- non-crystalline Co-B-Nb (18 at.% B and 4 at.% Nb, balance Co): ML-r2SCAN (remark: a learned potential made the glass; the modulus is about 15% above a fully relaxed glass's) Young's modulus 177 GPa
- Tl2Ge2Se5 in C2/c: ML-r²SCAN+rVV10 hole effective mass m$_h$* 1.21 m0
- R-3m RbErS2(10-11) on P4/nmm SrTiN2(001), fit 2: ML-r²SCAN+rVV10 (remark: this method failed a lab check) ideal work of separation 0.30 J/m²
- a-LaO$_{1.29}$N$_{0.14}$ on a Ge substrate: ML-r²SCAN with hybrid band edges (remark: a learned potential made the glass; this method failed a lab check) conduction band lineup (La$_1$O$_{1.29}$N$_{0.14}$ measured from Ge) 2.09 eV
- Fe$_2$GeC in P6$_3$/mmc, #194, paired Ge-on-Fe and Fe-on-Ge antisites, charge: 0: ML-r2SCAN close anti-site pair energy 3.04 eV
- Mn$_3$Co$_2$Zn intermetallic in P$\bar{3}$m1, #164, (10$\bar{1}$2) surface: ML-r2SCAN work function φ 4.38 eV
- tantalum tellurium oxide glass (Te/(Ta+Te) = 0.34): ML-r2SCAN (remark: a learned potential made the glass) static dielectric constant ε$_0$ 20.3
- gallium in titanium at 550 K: ML-r2SCAN GB segregation free energy -0.24 eV
- junction between In$_x$Al$_{1-x}$N (x = 0.1875) and Cd$_x$Zn$_{1-x}$O (x = 0.0625) on a (0001) Al$_{0.4375}$Ga$_{0.5625}$N substrate: ML-HSE06+SOC (remark: this method failed a lab check) conduction band lineup (Cd$_{0.0625}$Zn$_{0.9375}$O measured from In$_{0.1875}$Al$_{0.8125}$N) -0.85 eV
- hafnium telluride (Hf$_2$Te$_3$) in P6$_3$/mmc, #194, (0001) surface: ML-r²SCAN+rVV10 work function φ 4.46 eV
- hafnium gallium nitride (Hf$_2$GaN) in R3m, #160: ML-PBEsol elastic shear modulus 110 GPa
- aluminum gold boride (AlAu$_3$B) in I4mm, #107: ML-r2SCAN formation enthalpy -0.02 eV/atom
- Y$_2$Ba$_5$Te$_2$S$_6$ in P$\bar{3}$m1, #164: ML-r²SCAN+rVV10 predicted E$_{gap}$ 1.40 eV
- Te-Bi-Se-S glass (25 at.% Bi, 25 at.% Se and 9 at.% S, balance Te): ML-r²SCAN+rVV10 (remark: a learned potential made the glass) mass density (ρ) 5.83 g/cm3
- junction between In$_x$Ga$_{1-x}$As (x = 0.375) and InAs$_{1-x}$P$_x$ (x = 0.875) on a (001) InAs$_{0.3125}$P$_{0.6875}$ substrate: ML-HSE06+SOC (remark: this method failed a lab check) conduction band lineup (InAs$_{0.125}$P$_{0.875}$ measured from In$_{0.375}$Ga$_{0.625}$As) 0.28 eV
- YZn/InP(100) stack: ML-r2SCAN specific interfacial energy -1.52 J/m²
- barium vanadium antimonide (BaV$_4$Sb$_{12}$) in Im$\bar{3}$, #204: ML-r2SCAN predicted E$_{gap}$ 0.00 eV
- LaMg$_3$Bi$_3$ intermetallic in R$\bar{3}$, #148, Mg-site Li (LiMg): ML-HSE06 (remark: further charges may be stable) ε(0/1-) − E$_v$ 0.00 eV
- yttrium sulfide (Y$_6$S$_{11}$) in P2/c, #13, S-on-Y antisite (SY): ML-HSE06 (remark: further charges may be stable) ε(1+/0) − E$_v$ 0.45 eV
- B$_6$H$_5$O$_4$Br$_3$ in P2$_1$/c, #14: ML-r²SCAN+rVV10 bulk modulus 11.9 GPa
- Ni$_2$Cr$_3$VTl$_3$O$_{12}$ in Pmn2$_1$, #31: ML-r²SCAN+U bulk modulus 88 GPa
- strontium ruthenium phosphide (Sr$_3$Ru$_4$P$_4$) in I$\bar{4}$3m, #217: ML-r2SCAN bulk modulus 121 GPa
- VMgAs$_2$O$_7$(101) surface in P2$_1$/c, #14: ML-r²SCAN+U surface energy σ 0.55 J/m²
- Fd-3m ScNi2(100) on R-3m LiHoS2(10-14): ML-r²SCAN+rVV10 (remark: this method failed a lab check) ideal work of separation 1.64 J/m²